{"formula": "Ge2(TiN2)N2", "sg": "Aea2", "case": "O on N's site", "xc": "ML-DFT-HSE06", "remark": "further charges may be stable", "ε(+1/0) − Ev [eV]": 2.8}
{"formula": "Hf6Ti2Ga4AsS3", "sg": "Pm, No. 6", "case": "(10-1)-oriented surface", "xc": "ML-DFT-r2SCAN", "work function φ [eV]": 4.0}
{"formula": "La2O3 (lanthanum(III) oxide)", "sg": "P-42_1c, No. 114", "xc": "ML-r2SCANh", "static dielectric constant κ": 25}
{"formula": "Y3Hf5Co3C4N17", "sg": "P-1, No. 2", "xc": "ML-DFT-r2SCAN", "effective mass of holes [m_e]": 6}